Machine-learning estimates, not calculations

1. 4H-carborundum, complex formed by La substituting for Si and an interstitial H atom: ML-predicted HSE06 binding energy (positive if they attract) (La_Si(+1) + H_i(+1) → La_Si–H_i(+2)) 0.87 eV
2. diamond cubic Si (Fd-3m), interstitial Cr next to interstitial Ni: ML-predicted HSE06 binding energy (positive if they attract) (Cr_i(+1) + Ni_i(0) → Cr_i–Ni_i(+1)) 0.22 eV
3. diamond (carbon), Ge–vacancy pair: ML-HSE06 binding energy (positive if they attract) (between neutral defects) 6.32 eV
4. anatase titanium(IV) oxide (I4₁/amd, tetragonal), complex formed by K substituting for Ti and Sc substituting for Ti: estimated HSE06 binding energy (positive if they attract) (Fermi level at mid-gap) -0.1 eV
5. α-aluminum(III) oxide, complex formed by an interstitial Cu atom and an interstitial Cu atom: estimated HSE06 binding energy (positive if they attract) (Cu_i(+1) + Cu_i(+1) → Cu_i–Cu_i(+2)) 0.05 eV
6. 2H-moly disulfide (P6₃/mmc, hexagonal), complex formed by C substituting for Mo and Lu substituting for Mo: estimated HSE06 binding energy (positive if they attract) (C_Mo(0) + Lu_Mo(-1) → C_Mo–Lu_Mo(-1)) 0.82 eV
7. monoclinic HfO2 (P21/c), Al on Hf's site next to interstitial Cu: ML-predicted HSE06 binding energy (positive if they attract) (Al_Hf(-1) + Cu_i(+2) → Al_Hf–Cu_i(+1)) 1.53 eV
8. zinc-blende GaAs (F-43m), Nb on Ga's site next to interstitial H: ML-HSE06 binding energy (positive if they attract) (Nb_Ga(0) + H_i(+1) → Nb_Ga–H_i(+1)) 0.8 eV
9. alpha-quartz silicon(IV) oxide (P3₂21, trigonal), complex formed by Ba substituting for Si and a Si vacancy defect: surrogate HSE06 binding energy (positive if they attract) (between neutral defects) 4.95 eV
10. InGaZnO₄ (indium gallium zinc oxide) (P2/m, monoclinic), complex formed by K substituting for Ga and Y substituting for Zn, alloy in an ordered configuration: estimated HSE06 binding energy (positive if they attract) (K_Ga(+1) + Y_Zn(+1) → K_Ga–Y_Zn(+2)) -0.01 eV
11. AlN (aluminium nitride), complex formed by W substituting for Al and Y substituting for Al: ML-predicted HSE06 binding energy (positive if they attract) (W_Al(-1) + Y_Al(0) → W_Al–Y_Al(-1)) 0.4 eV
12. hexagonal germanium(IV) oxide, complex formed by Ca substituting for Ge and an O vacancy defect: ML-predicted HSE06 binding energy (positive if they attract) (Ca_Ge(-1) + v_O(+2) → Ca_Ge–v_O(+1)) 3.18 eV
13. β-Si3N4 (P63/m), Sn on Si's site next to interstitial Be: ML-HSE06 binding energy (positive if they attract) (Sn_Si(0) + Be_i(0) → Sn_Si–Be_i(0)) 2.11 eV
14. monoclinic gallium sesquioxide, complex formed by Fe substituting for Ga and Si substituting for Ga: ML-HSE06 binding energy (positive if they attract) (Fermi level at mid-gap) 0.02 eV
15. BN (F-43m), In on B's site next to S on N's site: estimated HSE06 binding energy (positive if they attract) (between neutral defects) -0.39 eV
16. GaN (gallium mononitride), complex formed by Mn substituting for Ga and Na substituting for Ga: ML-predicted HSE06 binding energy (positive if they attract) (Mn_Ga(0) + Na_Ga(-2) → Mn_Ga–Na_Ga(-2)) 0.42 eV